a-GeO2-TeO2-TiO2-Nb2O5 (molar ratio 51.5:24.7:20.6:3.1) | ML-r²SCAN+rVV10 (remark: a learned potential made the glass) | ΔE_form: -1.94 eV/atom